Calculated results with some random noise added

polar orthorhombic HfO2 (Pca2_1), Mg_Hf–Si_Hf by approximate HSE (remark: the host may rearrange around Mg_Hf–Si_Hf(0)) -> transition level above valence band (0/-2) 2.27 eV
monoclinic ZrO2 (P2_1/c), Al_Zr–Al_Zr by approximate HSE -> binding energy (positive if they attract) (Al_Zr(-1) + Al_Zr(-1) → Al_Zr–Al_Zr(-2)) 0.38 eV
HfZrO4 (Pc), Ti migration by the interstitial mechanism, ordered ferroelectric, charge +2, unpaired electrons: 2 by approximate r²SCAN (remark: r2SCAN's barrier changed by +0.37 eV from the smaller supercell to the larger, so it may not be converged in the cell's size; If the spin changes on the way, to 0 unpaired electrons, the barrier in r2SCAN could be as low as 2.49 eV; If the spin changes on the way, to 0 unpaired electrons, the barrier in HSE06 could be as low as 2.69 eV) -> migration barrier (along [1 0 0]) 2.89 eV
4H-SiC, As_Si–N_C by approximate HSE -> binding energy (positive if they attract) (As_Si(+1) + N_C(+1) + 2 e⁻ → As_Si–N_C(0)) 1.79 eV
wurtzite GaN (P6_3mc), Al_Ga–Sc_Ga by approximate HSE -> binding energy (positive if they attract) (between neutral defects) -0.05 eV
alpha-Al2O3 (R-3c), Hf on Al's site next to Zr on Al's site by approximate HSE -> binding energy (positive if they attract) (Hf_Al(-1) + Zr_Al(-1) → Hf_Al–Zr_Al(-2)) 1.85 eV
2H-AlN, Ca_Al–Vac_Al by approximate HSE (remark: Ca_Al–v_Al(+2) can rearrange into a lower defect; the host may rearrange around Ca_Al–v_Al(+2); Ca_Al–v_Al can rearrange into a lower defect; v_Al can rearrange into a lower defect) -> binding energy (positive if they attract) (Ca_Al(+1) + v_Al(+1) → Ca_Al–v_Al(+2)) 2.02 eV
α-quartz SiO2, Ge_Si–Li_i by approximate HSE -> binding energy (positive if they attract) (Fermi level at mid-gap) -0.21 eV